Estimates from a network trained on simulations for real and hypothetical materials (not calculations).

MgZr2Be3GaFe3 [P21/m], (10-1) surface; ML-r2SCAN; E_vac − EF: 3.7 eV
Xe(110)/HgPb(011̄2) [R3̄m]; ML-r2SCAN+rVV10 (remark: this method failed a lab check); work of separation W_sep: 0.2 J m⁻²
BaHf₀.₇₅Ti₀.₂₅O₃/LaScO₃ heterojunction, (001) orientation, at the in-plane lattice constant of LaScO₃; an ML model of a dielectric-dependent hybrid with spin–orbit coupling (remark: this method failed a lab check); valence band offset ΔEv (positive if lower in LaScO₃): -0.1 eV
ZnCdSe (Zn content 31.25%)/GaAs heterojunction, (110) orientation, at the in-plane lattice constant of InP; ML-HSE06 with spin–orbit coupling (remark: this method failed a lab check); valence band offset ΔEv (positive if lower in GaAs): -0.9 eV
monoclinic Sc₄AlCu₆RuO₁₂ [Cm]; ML-r2SCAN (remark: without LO-TO splitting); highest Γ-point phonon frequency: 732 1/cm
CaGaGe2 [Cmcm], (100) surface; ML-r2SCAN; DFT-r2SCAN adsorption energy of atomic hydrogen: -0.2 eV
Ac(100)/RbLuO₂(0001) interface; ML-r2SCAN+rVV10 with HSE06 band edges (remark: this method failed a lab check); n-SBH: 4.3 eV
triclinic C₁₄H₁₂ClBiF₂S [P1̄]; ML-r2SCAN+rVV10; hole effective mass mh*: 7 mₑ
rhombohedral CsCd₂IO₆ [R3]; ML-r2SCAN; hole effective mass mh*: 8 mₑ
amorphous SiO₂/HfO₂ interface modified by an oxide layer of 75 at.% Mo and 25 at.% Al on a cation basis; ML-r2SCAN (remark: a learned potential made the glass; this method failed a lab check; the HfO2 is largely crystalline); Vt shift: -0.08 V
tetragonal Na₃GeAu₄ [P4/nmm]; ML-r2SCAN, quasi-harmonic to first order; direction-averaged linear expansion coefficient αL(300 K) computed with the r2SCAN functional: 28 ×10⁻⁶ K⁻¹
a-Ta₀.₆₂Ge₀.₁₉Se₀.₁₂Si₀.₀₇; ML-r2SCAN+rVV10 (remark: a learned potential made the glass); elastic modulus: 142 GPa
amorphous Si41B35P24 oxynitride with 15% N; ML-r2SCAN (remark: a learned potential made the glass); low-frequency dielectric constant: 4.2
(113) orthorhombic MgZnAgGe₃ surface [Fmmm]; ML-r2SCAN; E_vac − EF: 4.3 eV
Cu3Se2 on Ga2AsSb(110); ML-r2SCAN; interfacial energy γ: 0.2 J m⁻²
triclinic AgCu₃Al₄Se₈ [P1]; ML-r2SCAN+rVV10; bulk modulus K: 71 GPa
(001) orthorhombic Ba₂Li₁₂Mg₆Ru₃Pt₂ surface [Cmcm]; ML-r2SCAN; E_vac − EF: 2.6 eV
orthorhombic Na₂Sr₆Fe₃H₂₀ [P222]; ML-HSE06; predicted bandgap: 3.5 eV
(101̄0) rhombohedral RbPF₆ surface [R3̄]; ML-r2SCAN; surface formation energy: 0.1 J m⁻²
orthorhombic TbPS [Pnma]; ML-GW (G0W0 from HSE06) (remark: 4f levels left out); predicted bandgap: 0.9 eV
amorphous SiO₂/HfO₂ interface modified by an oxide layer of 75 at.% Sm and 25 at.% Po on a cation basis; ML-r2SCAN (remark: a learned potential made the glass; this method failed a lab check; the HfO2 is largely crystalline); Vt shift: -0.73 V
CsMnAsO4 [P21/m]; ML-r2SCAN; electron band mass: 0.5 mₑ
KZnPO4 [P21]; ML-r2SCAN (remark: without LO-TO splitting); highest Γ-point phonon frequency: 1132 1/cm
SrGd7Cl7O9 [C2/c]; ML-HSE06; high-frequency dielectric constant: 3.6